Approximate values from a learned model for materials that may not exist (not first-principles results):

With ML-r2SCAN with HSE06 band edges, we obtain for a substitutional phosphorus impurity at the silicon site in titanium orthosilicate (TiSiO4) in F-43m (in the growth limit that most favours this defect) (remark: further charges may be stable) a formation energy for EF in the middle of the band gap of -0.16 eV.

Calculations on Al vacancy in NaAlCr4Te8 in F-43m (in the growth that favours it most) with ML-r2SCAN+rVV10 with HSE06 band edges (remark: further charges may be stable) yield a formation energy for EF in the middle of the band gap of 1.17 eV.

With ML-r2SCAN with HSE06 band edges, we obtain for a substitutional zirconium impurity at the lanthanum site in Ca2LaNbO6 in Pc (in the growth limit that most favours this defect) (remark: further charges may be stable) a formation energy for EF in the middle of the band gap of -0.07 eV.

Calculations on N on S's site in Bi2Se2S in Pnma (in the growth that favours it most) with ML-r2SCAN+rVV10 with HSE06 band edges (remark: further charges may be stable) yield a formation energy for EF in the middle of the band gap of 2.89 eV.

With ML-r2SCAN+rVV10 with HSE06 band edges, we obtain for a substitutional sulfur impurity at the fluorine site in Ca2BiF in P2_1/c (in the growth limit that most favours this defect) (remark: further charges may be stable) a formation energy for EF in the middle of the band gap of 1.27 eV.

With ML-r2SCAN with HSE06 band edges, we obtain for a substitutional lanthanum impurity at the calcium site in SrCa3Ge2 in Pmc2_1 (in the growth limit that most favours this defect) (remark: further charges may be stable) a formation energy for EF in the middle of the band gap of 0.00 eV.

Calculations on a hydrogen interstitial defect in ZnIn2SnAs4 in I-42m with an ML model of the study of a defect (r2SCAN+rVV10, against HSE06's band edges, with one trapped carrier's self-interaction removed) (remark: further charges may be stable) yield an E_f(defect) at EF = (EV + EC)/2 for the most favorable chemical potentials of 1.38 eV.

With an ML model of the study of a defect (r2SCAN, against HSE06's band edges), we obtain for a substitutional copper impurity at the indium site in ZnIn2SnO6 in R3 (remark: further charges may be stable) an E_f(defect) at EF = (EV + EC)/2 for the most favorable chemical potentials of 1.19 eV.

With ML-r2SCAN+rVV10 with HSE06 band edges, we obtain for a substitutional gadolinium impurity at the cadmium site in CdAlSbTe in R3m (in the growth limit that most favours this defect) (remark: further charges may be stable) a formation energy for EF in the middle of the band gap of 1.58 eV.

With an ML model of the study of a defect (r2SCAN+rVV10, against HSE06's band edges), we obtain for a hydrogen interstitial defect in In7AlSb8 in F-43m (remark: further charges may be stable) an E_f(defect) at EF = (EV + EC)/2 for the most favorable chemical potentials of 1.79 eV.

With ML-r2SCAN with HSE06 band edges, we obtain for a substitutional chlorine impurity at the oxygen site in YCuO2 in R-3m (in the growth limit that most favours this defect) (remark: further charges may be stable) a formation energy for EF in the middle of the band gap of 2.54 eV.

Calculations on a substitutional germanium impurity at the selenium site in Bi4O4Se3 in Amm2 with an ML model of the study of a defect (r2SCAN, against HSE06's band edges) (remark: further charges may be stable) yield an E_f(defect) at EF = (EV + EC)/2 for the most favorable chemical potentials of 4.22 eV.

Calculations on a lithium interstitial defect in scandia (Sc2O3) in C2/m (in the growth limit that most favours this defect) with ML-r2SCAN with HSE06 band edges (remark: further charges may be stable) yield a formation energy for EF in the middle of the band gap of -0.52 eV.

Calculations on a selenium antisite on the germanium site in Ge2TeSe in R3m (in the growth limit that most favours this defect) with ML-r2SCAN+rVV10 with HSE06 band edges (remark: further charges may be stable) yield a formation energy for EF in the middle of the band gap of 0.38 eV.

With ML-r2SCAN with HSE06 band edges, we obtain for a substitutional fluorine impurity at the sulfur site in Ca2MgS3 in Immm (in the growth limit that most favours this defect) (remark: further charges may be stable) a formation energy for EF in the middle of the band gap of -0.03 eV.

Calculations on a substitutional germanium impurity at the phosphorus site in ruthenium diphosphide (RuP2) in Pnnm (in the growth limit that most favours this defect) with ML-r2SCAN with HSE06 band edges (remark: further charges may be stable) yield a formation energy for EF in the middle of the band gap of 0.92 eV.